Properties predicted by machine learning for known or invented materials

With ML-r²SCAN, we obtain for orthorhombic CsW$_2$O$_5$(AsO$_4$) (P2$_1$2$_1$2$_1$, No. 19) a hole mass of 6.1 m_e. With ML-HSE06 with spin-orbit coupling where it matters, averaged at 300 K, over all directions, we obtain for triclinic Na$_8$In$_6$Ga$_2$GeSe$_{17}$S (P1, No. 1) a mean hole mass in HSE06 of 1.47 mₑ.